Estimates, from a fitted model

compound | ML-estimated static relative permittivity
GaGe 27
Mg3(BiO3)2 18
TbNiO3 22
Si0.98Fe0.02O2 4.7
Sr5Ta3.1Nb0.9O15 34
Rb0.4K0.6P3 8
Ba1.97Sr0.03Ce0.018HoNbO6.036 40
H2MgTiO4 17
SrGeSO6 (P312, No. 149) 9
ZnSiS2O 7.3
SiC0.99N0.01 10
RbAsWO6 16
ordered Zr0.6Hf0.4PbO3 170
CaLaTiAlO6 39
SnV4S8 15
RbBC4O8 4.4
SmMgBr5 9
Sc12SiO20 16
YWN3 19
FeSc2O4 14
Na1.59Ag0.41MoO4 7.5
CaMo0.63S0.37O4 9
Ba2ZnAs2Se6 14
BaPrCr2O6 (Pnma, No. 62) 21